Crystal & Method & Remark & Result \\
\hline
junction between InxGa1−xAs (x = 0.8125) and In0.8125Al0.1875As0.5P0.5 (substrate: Si0.5Ge0.5(001)) & ML-HSE06 with spin–orbit coupling & this method failed a lab check & valence band offset E_v(In0.8125Ga0.1875As) − E_v(In0.8125Al0.1875As0.5P0.5) 0.39 eV \\
GaAs0.3125Sb0.6875/GaSb on GaAs(001) & ML-HSE06 with spin–orbit coupling & this method failed a lab check & valence band offset E_v(GaAs0.3125Sb0.6875) − E_v(GaSb) -0.28 eV \\
junction between Al0.75Ga0.25As0.25Sb0.75 and InxAl1−xAs (x = 0.5) (substrate: GaAs(001)) & ML-HSE06 with spin–orbit coupling & this method failed a lab check & valence band offset E_v(Al0.75Ga0.25As0.25Sb0.75) − E_v(In0.5Al0.5As) 0.75 eV \\
MgSe/Ge on GaAs(110) & ML-HSE06 with spin–orbit coupling & this method failed a lab check & valence band offset E_v(MgSe) − E_v(Ge) -2.20 eV \\
junction between Zn0.75Mg0.25S0.125Se0.875 and InxGa1−xAs (x = 0.125) (substrate: GaAs0.625Sb0.375(001)) & ML-HSE06 with spin–orbit coupling & this method failed a lab check & valence band offset E_v(Zn0.75Mg0.25S0.125Se0.875) − E_v(In0.125Ga0.875As) -1.17 eV \\
junction between Al0.125Ga0.875As0.25P0.75 and AlxGa1−xP (x = 0.375) (substrate: AlP(001)) & ML-HSE06 with spin–orbit coupling & this method failed a lab check & valence band offset E_v(Al0.125Ga0.875As0.25P0.75) − E_v(Al0.375Ga0.625P) 0.34 eV \\
junction between InxGa1−xSb (x = 0.0625) and In0.1875Al0.5625Ga0.25As (substrate: AlSb(001)) & ML-HSE06 with spin–orbit coupling & this method failed a lab check & valence band offset E_v(In0.0625Ga0.9375Sb) − E_v(In0.1875Al0.5625Ga0.25As) 0.56 eV \\
junction between InAs1−xPx (x = 0.875) and Si1−xGex (x = 0.5) (substrate: InP(001)) & ML-HSE06 with spin–orbit coupling & this method failed a lab check & valence band offset E_v(InAs0.125P0.875) − E_v(Si0.5Ge0.5) -0.64 eV \\
junction between InAs and Al0.625Ga0.375As0.375Sb0.625 (substrate: InAs(001)) & ML-HSE06 with spin–orbit coupling & this method failed a lab check & valence band offset E_v(InAs) − E_v(Al0.625Ga0.375As0.375Sb0.625) -0.24 eV \\
junction between ZnSe and ZnxMg1−xS (x = 0.0625) (substrate: InP(110)) & ML-HSE06 with spin–orbit coupling & this method failed a lab check & valence band offset E_v(ZnSe) − E_v(Zn0.0625Mg0.9375S) 1.38 eV \\
junction between In0.8125Ga0.1875As0.8125Sb0.1875 and CdxMg1−xSe (x = 0.75) (substrate: CdS0.5625Se0.4375(001)) & ML-HSE06 with spin–orbit coupling & this method failed a lab check & valence band offset E_v(In0.8125Ga0.1875As0.8125Sb0.1875) − E_v(Cd0.75Mg0.25Se) 1.25 eV \\
AlAs0.75Sb0.25/Al0.1875Ga0.8125As on In0.6875Ga0.3125P(001) & ML-HSE06 with spin–orbit coupling & this method failed a lab check & valence band offset E_v(AlAs0.75Sb0.25) − E_v(Al0.1875Ga0.8125As) -0.12 eV \\